Calculated results with some random noise added

{"formula": "monoclinic HfO2", "case": "complex of a La atom occupying a Hf lattice site and a N atom occupying an O lattice site", "xc": "approximate HSE", "remark": "La_Hf–N_O(+5) may not be converged; N_O(+5) may not be converged", "binding energy (positive if they attract) (La_Hf(0) + N_O(+5) → La_Hf–N_O(+5)) [eV]": 0.91}
{"formula": "C-type Y2O3", "case": "complex of a Ge atom occupying an Y lattice site and an O vacancy", "xc": "approximate HSE", "binding energy (positive if they attract) (Ge_Y(+1) + v_O(+2) → Ge_Y–v_O(+3)) [eV]": 0.54}
{"formula": "bromellite (BeO)", "case": "complex of a F atom occupying an O lattice site and a F atom occupying an O lattice site", "xc": "approximate HSE", "binding energy (positive if they attract) (F_O(+1) + F_O(+1) → F_O–F_O(+2)) [eV]": -0.94}
{"formula": "GaN", "case": "Cl diffusing interstitially, +1 charge state", "xc": "approximate HSE", "migration barrier (in all three dimensions) [eV]": 1.13}
{"formula": "low quartz (SiO2)", "case": "complex of a Zr atom occupying a Si lattice site and the Cu interstitial", "xc": "approximate HSE", "binding energy (positive if they attract) (Zr_Si(0) + Cu_i(+1) → Zr_Si–Cu_i(+1)) [eV]": 0.25}
{"formula": "A-La2O3", "case": "complex of a Ge atom occupying a La lattice site and an O vacancy", "xc": "approximate HSE", "binding energy (positive if they attract) (Ge_La(-1) + v_O(0) → Ge_La–v_O(-1)) [eV]": 0.98}
{"formula": "ordered ferroelectric Hf0.5Zr0.5O2", "sg": "Pc", "case": "Fe diffusing interstitially, neutral, unpaired electrons: 2", "xc": "approximate r²SCAN", "migration barrier (along [1 0 0]) [eV]": 1.96}
{"formula": "Si", "case": "B–vacancy pair", "xc": "approximate HSE", "binding energy (positive if they attract) (between neutral defects) [eV]": 0.9}
{"formula": "β-Si3N4", "case": "complex of a Ge atom occupying a Si lattice site and a Ge atom occupying a Si lattice site", "xc": "approximate HSE", "transition level above valence band (0/-2) [eV]": 4.56}
{"formula": "4H-SiC", "case": "complex of a P atom occupying a Si lattice site and a vanadium atom occupying a Si lattice site", "xc": "approximate HSE", "binding energy (positive if they attract) (P_Si(+1) + vanadium_Si(+1) → P_Si–vanadium_Si(+2)) [eV]": -0.65}
{"formula": "AlN", "case": "complex of a Be atom occupying an Al lattice site and an Y atom occupying an Al lattice site", "xc": "approximate HSE", "transition level above valence band (0/-1) [eV]": 1.58}
{"formula": "beta-Ga2O3", "case": "complex of a Fe atom occupying a Ga lattice site and a Zr atom occupying a Ga lattice site", "xc": "approximate HSE", "transition level above valence band (+1/0) [eV]": 3.51}
{"formula": "bixbyite In2O3", "case": "complex of a Sn atom occupying an In lattice site and a Ti atom occupying an In lattice site", "xc": "approximate HSE", "binding energy (positive if they attract) (Sn_In(+1) + Ti_In(+1) → Sn_In–Ti_In(+2)) [eV]": -0.3}
{"formula": "GaAs", "case": "La diffusing interstitially, +3 charge state", "xc": "approximate HSE", "migration barrier (in all three dimensions) [eV]": 1.04}
{"formula": "sapphire (Al2O3)", "case": "complex of a Hf atom occupying an Al lattice site and a Zn atom occupying an Al lattice site", "xc": "approximate HSE", "transition level above valence band (+1/0) [eV]": 0.46}
{"formula": "zinc-blende BN", "sg": "F-43m", "case": "As diffusing interstitially, +5 charge state", "xc": "approximate r²SCAN", "remark": "In r2SCAN a form with the displaced host atom further from the guest, or the host further rearranged, lies up to 1.0 eV below the lowest compact form", "migration barrier (in all three dimensions) [eV]": 7.08}